Predictions of a model fitted to DFT for possibly hypothetical materials (not simulated directly)

1. CoAl(110) on LaScO3(100) (orthorhombic perovskite structure): ML-r²SCAN+rVV10 (remark: this method failed a lab check) interface separation energy 1.54 J/m²
2. AgMg(110) on TiN(001) (rock salt structure): ML-r²SCAN+rVV10 (remark: this method failed a lab check) interface separation energy 1.31 J/m²
3. La(001) bonded to IrO2(110): ML-r²SCAN+rVV10 (remark: this method failed a lab check) interface separation energy 4.92 J/m²
4. CoAl(110) bonded to MgAl2O4(001): ML-r²SCAN+rVV10 (remark: this method failed a lab check) interface separation energy 0.70 J/m²